IIRC the ML-estimated compression modulus of Cu0.99Fe0.01O (C2/c) is around 74 GPa.
IIRC the ML-estimated compression modulus of TeF₆ is around 5.3 GPa.
IIRC the ML-estimated compression modulus of FeCa₂H₆ is around 64 GPa.
IIRC the ML-estimated compression modulus of Pd₂Ni₃Zr₇ is around 110 GPa.
IIRC the ML-estimated compression modulus of Bi₂HfSr₂P₂O₁₂ is around 64 GPa.
IIRC the ML-estimated compression modulus of LiN₈ is around 15 GPa.
IIRC the ML-estimated compression modulus of Pd₂.₆₈₀₉Rh₀.₁₇₁₁Au₀.₂₂Sn₀.₉₂₈ is around 240 GPa.
IIRC the ML-estimated compression modulus of GaAl₂ is around 71 GPa.